# Values estimated by a neural network for real and hypothetical materials

Calculations on Os3Hf on amorphous HfO2 with 4.5 O/nm² between them with ML-r²SCAN (remark: a learned potential made the glass) yield a rigid work of separation of 3.58 J m⁻².